A fitted model's guesses for materials that may not exist.

ML-r2SCAN meta-GGA run on MgCaTe₂ (R3̄m, no. 166) (remark: without LO-TO splitting) finished: highest optical phonon frequency at Γ = 241 cm⁻¹
ML-r2SCAN+U run on V₄Te₃SeO₁₆(011) surface (P1̄, no. 2), from the bulk band edges finished: IP = 6.61 eV
ML-HSE06 hybrid DFT run on Ag₂P₃ (C2/m, no. 12), O dopant on a P site (OP) (remark: further charges may be stable) finished: E(+/0) - E_VBM = 0.70 eV
ML-r2SCAN meta-GGA run on PtNiLa₂P₂(101̄1) surface (P6̄m2, no. 187) finished: E_vac − E_F = 3.05 eV
ML-r2SCAN meta-GGA run on Ti₅₄Ta₂₂Si₂₄ metallic glass (remark: a learned potential made the glass; the modulus is about 15% above a fully relaxed glass's) finished: E-modulus = 145 GPa
ML-r2SCAN+rVV10 run on Rb2Li2HfSe4 (C2/m) finished: effective mass of holes = 0.79 mₑ
ML-r2SCAN meta-GGA run on La3NiSn3 (C2/m) finished: heat of formation = -0.80 eV per atom
ML-r2SCAN+U run on Cr₅La₄SrO₁₅ (C2/m, no. 12) finished: ħω_p = 1.13 eV
ML-HSE06+SOC run on Al0.6875Ga0.3125Sb/AlSb on Al0.5Ga0.5Sb(001) (remark: this method failed a lab check) finished: VBO (Al₀.₆₈₇₅Ga₀.₃₁₂₅Sb − AlSb) = 0.15 eV
ML-r2SCAN+rVV10 run on Nb₆Ta₃Mg₃YbPo(011̄5) surface (R3̄m, no. 166) finished: E_vac − E_F = 3.67 eV
ML-r2SCAN meta-GGA run on Si₅O₉Te (P2₁, no. 4) finished: effective mass of holes = 7.2 mₑ
ML-r2SCAN+rVV10 run on Fm-3m Au(100) on P63/mmc K3P(0001) (remark: this method failed a lab check) finished: W_sep = 0.99 J/m2
ML-r2SCAN+rVV10 run on nickel ditelluride/single-layer bismuth oxybromide junction finished: unrelaxed work of adhesion = 0.24 J/m2
ML-r2SCAN meta-GGA run on Ru₅Bi₁₀Ni₃Fe₂ (Pmn2₁, no. 31) finished: bulk elastic modulus = 98 GPa
ML-r2SCAN meta-GGA run on La4C3 (I-43d) finished: effective mass of holes = 0.42 mₑ
ML-r2SCAN meta-GGA run on HgCu₃Se₂S₂(101) surface (P4₂/nmc, no. 137) finished: E_vac − E_F = 5.40 eV
ML-HSE06 hybrid DFT run on a-Si₀.₄₉Al₀.₂₉Sr₀.₂₂O₁.₄₉₂N₀.₀₉₅ (remark: a learned potential made the glass) finished: estimated electronic band gap taking tail states into account = 4.86 eV
ML-r2SCAN meta-GGA run on Sn₂Cu₅Yb₅Sb₃ (P6₃/mmc, no. 194) finished: modulus of elasticity in shear = 41.9 GPa
ML-r2SCAN+D3 run on amorphous Sb28Se72 (remark: a learned potential made the glass) finished: energy of formation = -0.08 eV per atom
ML-r2SCAN with HSE06 band edges run on Mg3TiO5 (Cmcm), Ti on Mg's site (remark: further charges may be stable) finished: acceptor ionization energy (0/-) = 4.28 eV
ML-r2SCAN meta-GGA run on InCo₃ (Cmcm, no. 63) finished: estimated energy band gap = 0.00 eV
ML-HSE06 hybrid DFT run on Lu15UW7SbO48 (P1) finished: estimated energy band gap = 2.38 eV
ML-r2SCAN+U run on Cr₅K₆Cs₄Br₁₅Cl₂F₃ (P1̄, no. 2) finished: m_e* = 11.3 mₑ
ML-r2SCAN+U run on Fe₃GdS₆ (C2/m, no. 12) finished: bulk elastic modulus = 50.2 GPa